Surrogate-model predictions

estimated HSE06 predicts that the nearest-neighbour configuration of the C interstitial and the Cd_Sr substitutional defect in tetragonal SrTiO3 has a binding energy (positive if they attract) (Cd_Sr(0) + C_i(+2) → Cd_Sr–C_i(+2)) of 0.84 eV.

ML-predicted HSE06 gives a complex of interstitial Be and the Co interstitial at nearest-neighbour separation in crystalline InGaZnO4, with Ga and Zn ordered in rows a reaction energy gain for Be_i(+2) + Co_i(+2) → Be_i–Co_i(+4) of -1.15 eV.

ML-predicted HSE06 predicts that a complex of substitutional Cd on the Hf site and the S_O substitutional defect at nearest-neighbour separation in HfZrO4 (space group Pc) (an ordered alloy) has a binding energy associated with Cd_Hf(-2) + S_O(-2) → Cd_Hf–S_O(-4) of 0.74 eV.

surrogate HSE06 predicts that As on Hf's site next to Nb on Hf's site in monoclinic HfO2 has an energy lowering upon pairing, As_Hf(-1) + Nb_Hf(0) → As_Hf–Nb_Hf(-1) of 0.14 eV.

ML-estimated HSE06 predicts that interstitial Fe adjacent to substitutional As on the C site in 4H-SiC has a binding energy associated with As_C(+1) + Fe_i(+1) → As_C–Fe_i(+2) of -0.46 eV.

estimated HSE06 gives a complex of Cu at a W site and Mg on the W site in bulk 2H-WS2 a binding energy with pair and constituents neutral of 1.1 eV.

ML-predicted HSE06 predicts that Au substituting for Si in the first coordination shell of one Zn atom in place of a host Si atom in silicon has a binding energy (Fermi level at mid-gap) of 1.61 eV.

ML-predicted HSE06 gives a single Na atom replacing Cd in the first coordination shell of substitutional Si on the Cd site in zinc-blende CdTe (space group F-43m) a binding energy (positive if they attract) (Na_Cd(-1) + Si_Cd(+2) → Na_Cd–Si_Cd(+1)) of 0.69 eV.

ML-predicted HSE06 gives As on N's site next to S on N's site in c-BN a complex binding energy for total charge +2 of -0.68 eV.

estimated HSE06 predicts that the Zr_Ga-H_i pair in zinc-blende GaAs has a binding energy (positive if they attract) (Fermi level at the conduction band's bottom) of 0.86 eV.

ML-estimated HSE06 gives Sc substituting for Ga beside an Al atom occupying a Ga site in β-Ga2O3 an energy gain upon Al_Ga(0) + Sc_Ga(0) → Al_Ga–Sc_Ga(0) of 0.02 eV.

estimated HSE06 predicts that Si at a La site next to a Cl atom at an interstitial site in hexagonal La2O3 has a charge-neutral pair binding energy of 3.11 eV.

surrogate HSE06 gives Li on the Al site beside La on the Al site in α-Al2O3 an energy released by the reaction La_Al(0) + Li_Al(+1) → La_Al–Li_Al(+1) of 1.62 eV.

estimated HSE06 gives Ba on Si's site next to interstitial Cu in α-quartz SiO2 an association energy for Ba_Si(0) + Cu_i(+2) → Ba_Si–Cu_i(+2) of 1.86 eV.

estimated HSE06 predicts that the Ge-on-Al substitution as a nearest neighbour of an interstitial Mn atom in wurtzite AlN (space group P63mc) has a pair binding energy (Ge_Al(-1) + Mn_i(0) → Ge_Al–Mn_i(-1)) of 0.99 eV.

ML-estimated HSE06 gives Ba at a site normally held by Zr directly beside interstitial Ni in monoclinic ZrO2 a binding energy of the complex formed via Ba_Zr(0) + Ni_i(+3) → Ba_Zr–Ni_i(+3) of 0.4 eV.

ML-HSE06 predicts that the nearest-neighbour configuration of the O_i defect and F occupying one O site in bixbyite In2O3 (space group Ia-3) has an association energy for F_O(+1) + O_i(0) → F_O–O_i(+1) of 0.21 eV.

surrogate HSE06 predicts that Nb substituting for Mo adjacent to a single Y atom replacing Mo in 2H-MoS2 has a neutral-state association energy of -0.08 eV.

ML-predicted HSE06 gives In on C's site next to Sn on C's site in diamond a binding energy of the +2 complex of 2.64 eV.

ML-predicted HSE06 predicts that a single K interstitial adjacent to interstitial Cu in hexagonal GaN has a charge-conserving binding energy for Cu_i(+2) + K_i(+1) → Cu_i–K_i(+3) of -0.72 eV.

surrogate HSE06 predicts that the Li_Zn-P_Zn pair in B4 ZnO has a binding energy in the neutral charge state of 3.14 eV.

surrogate HSE06 gives a Ge atom occupying an Al site next to Ti at a La site in rhombohedral LaAlO3 a binding energy (positive if they attract) (Ge_Al(+1) + Ti_La(-1) → Ge_Al–Ti_La(0)) of 0.24 eV.

estimated HSE06 predicts that the Ge-on-Sn substitution as a nearest neighbour of substitutional Hf on the Sn site in rutile SnO2 has an energy gain upon Ge_Sn(+1) + Hf_Sn(0) → Ge_Sn–Hf_Sn(+1) of 0.18 eV.

ML-HSE06 predicts that Zn at a site normally held by Si in the first coordination shell of the Co_i defect in zircon, ZrSiO4 has a pair binding energy at total charge +1 of 2.44 eV.

ML-predicted HSE06 predicts that a nearest-neighbor pair of selenium on the germanium site and antimony substituting for silicon in SiGe, ordered as zinc blende (the real alloy is random) has a stabilization energy of the pair in Sb_Si(+1) + Se_Ge(0) + e⁻ → Sb_Si–Se_Ge(0) of 0.86 eV.

surrogate HSE06 predicts that Mn on Si's site next to Zn on Hf's site in hafnon (HfSiO4) has a charge-conserving binding energy for Mn_Si(+2) + Zn_Hf(0) → Mn_Si–Zn_Hf(+2) of 1.02 eV.

surrogate HSE06 gives the Ga-on-Ge substitution and the O interstitial on neighbouring sites in germanium a neutral binding energy of 0.12 eV.

ML-predicted HSE06 gives a complex of In in place of one Zn atom and Nb replacing a Zn atom in cubic ZnS a binding energy (positive if they attract) (between neutral defects) of 0.7 eV.